Surrogate-model predictions

We ran ML-predicted r²SCAN on Ag hopping between interstitial positions in C (Fd-3m) (diamond-cubic, neutral) and found that its migration barrier is 3.64 eV.
We ran ML-HSE on Be migration by the interstitial mechanism in LaAlO3 (R-3c) (rhombohedral, charge +2) and found that its migration barrier is 1.41 eV.
We ran ML-predicted HSE on Co hopping between interstitial positions in gallium oxide (Ga₂O₃) (C2/m) (β-phase, neutral) and found that its migration barrier is 0.14 eV.
When O-vacancy-assisted migration of O-site As in scandium oxide (Sc₂O₃) (Ia-3) (bixbyite, -1 charge state) is calculated with ML-r²SCAN, the migration barrier is 3.17 eV.
We ran estimated r²SCAN on Te hopping between interstitial positions in indium phosphide (InP) (-2 charge state) and found that its migration barrier is 1.07 eV.
When Si-vacancy-assisted migration of Si-site Ba in SiC (P6₃mc) (4H, neutral) is calculated with estimated r²SCAN, the migration barrier is 4.85 eV.
We ran ML-estimated r²SCAN on Ta-vacancy-assisted migration of Ta-site Pt in tantalum carbide (TaC) (Fm-3m) (rock-salt) and found that its migration barrier is 4.6 eV.
When S migration by the interstitial mechanism in HfSiO4 (I41/amd) (zircon-type, charge 0) is calculated with surrogate r²SCAN, the migration barrier is 0.51 eV.
When Sn migration by the interstitial mechanism in GaN (P63mc) (wurtzite, charge 0) is calculated with estimated r²SCAN, the migration barrier is 1.48 eV.
We ran surrogate r²SCAN on Cd hopping between interstitial positions in tungsten sulfide (WS₂) (P6₃/mmc) (bulk 2H, neutral) and found that its migration barrier is 1.09 eV.
When Ni migration by the vacancy mechanism in CaF2 (Fm-3m) (fluorite-type, on Ca's site, paired with a vacancy of Ca, charge 0) is calculated with ML-r²SCAN, the migration barrier is 2.3 eV.
When Cu-vacancy-assisted migration of Cu-site B in Cu is calculated with ML-predicted r²SCAN, the migration barrier is 0.97 eV.
We ran ML-predicted r²SCAN on Mg-vacancy-assisted migration of Mg-site Mn in magnesium oxide (MgO) (neutral) and found that its migration barrier is 2.72 eV.
We ran ML-HSE on Te migration by the vacancy mechanism in Al2O3 (C2/m) (θ-phase, on O's site, paired with a vacancy of O, charge -2) and found that its migration barrier is 4.71 eV.
When Au migration by the interstitial mechanism in BeO (P63mc) (wurtzite, charge -1) is calculated with ML-r²SCAN, the migration barrier is 1 eV.
We ran ML-estimated r²SCAN on Zr-vacancy-assisted migration of Zr-site Mn in zirconium oxide (ZrO₂) (P2₁/c) (monoclinic, -1 charge state) and found that its migration barrier is 2.9 eV.
We ran ML-predicted r²SCAN on P migration by the interstitial mechanism in ZnTe (F-43m) (zinc-blende, charge -1) and found that its migration barrier is 0.67 eV.
We ran ML-estimated r²SCAN on Lu hopping between interstitial positions in tin oxide (SnO) (P4/nmm) (tetragonal, +1 charge state) and found that its migration barrier is 1.01 eV.
We ran ML-predicted r²SCAN on P hopping between interstitial positions in hafnium oxide (HfO₂) (P2₁/c) (monoclinic, +3 charge state) and found that its migration barrier is 2.51 eV.
We ran ML-estimated r²SCAN on Sb hopping between interstitial positions in copper oxide (Cu₂O) (Pn-3m) (cuprite, +1 charge state) and found that its migration barrier is 0.58 eV.
When Si-vacancy-assisted migration of Si-site Ag in Si (-1 charge state) is calculated with estimated r²SCAN, the migration barrier is 1.73 eV.
We ran ML-estimated r²SCAN on N-vacancy-assisted migration of N-site Ni in titanium nitride (TiN) and found that its migration barrier is 3.37 eV.
When In-vacancy-assisted migration of In-site C in indium oxide (In₂O₃) (Ia-3) (bixbyite, -2 charge state) is calculated with ML-predicted r²SCAN, the migration barrier is 2.38 eV.
We ran ML-estimated r²SCAN on Re migration by the interstitial mechanism in HfZrO4 (Pc) (ordered ferroelectric, charge +2) and found that its migration barrier is 2.31 eV.
When Zr migration by the vacancy mechanism in AlAs (F-43m) (zinc-blende, on Al's site, paired with a vacancy of Al, charge -2) is calculated with ML-predicted HSE, the migration barrier is 2 eV.
We ran ML-estimated HSE on N hopping between interstitial positions in tin oxide (SnO₂) (P4₂/mnm) (rutile, +2 charge state) and found that its migration barrier is 1.2 eV.
We ran ML-predicted r²SCAN on In hopping between interstitial positions in titanium oxide (TiO₂) (P4₂/mnm) (rutile, +1 charge state) and found that its migration barrier is 1.23 eV.